Task: estimate the ML-r2SCAN result for CsKLi2Mg2S4 (I-4m2) (remark: without LO-TO splitting).
Answer: maximum zone-center phonon frequency (no LO-TO splitting) 412 cm⁻¹

Q: What does ML-r²SCAN+U give for Ba3Cr2Ti3O12 (Ia-3d) (remark: without LO-TO splitting)?
A: The maximum zone-center phonon frequency (no LO-TO splitting) is 817 cm⁻¹.